Estimates from a network trained on simulations for possibly hypothetical materials.

When YEu2CBi (P4/mmm) is calculated with ML-r2SCAN+rVV10, the free-carrier plasma frequency is 1.7 eV.
When V5Cu6Y (Pmmm) is calculated with ML-r²SCAN, the free-carrier plasma frequency is 2.3 eV.